{"formula": "Al7Os4Ge", "sg": "P4mm", "xc": "ML-r²SCAN", "plasma frequency [eV]": 2.66}
{"formula": "Zn12Cu7Ni4Pt", "sg": "Cmmm", "xc": "ML-r²SCAN", "plasma frequency [eV]": 6.25}